Calculated results with some random noise added

The zinc–zinc complex (ZnAl–ZnAl) in α-alumina (#167) was studied in approximate HSE06 hybrid DFT, where its donor level (+1/0) above Ev equals 0.57 eV. The germanium–vacancy complex (GeZr–VZr) in monoclinic zirconia (#14) was studied in approximate HSE06 hybrid DFT (remark: the host may rearrange around Ge_Zr–v_Zr(0); the host may rearrange around v_Zr(0); v_Zr can rearrange into a lower defect), where its binding energy ((Ge_{Zr}–V_{Zr})⁰ formed from Ge_{Zr}⁰ + V_{Zr}⁰, positive if bound) equals 0.67 eV.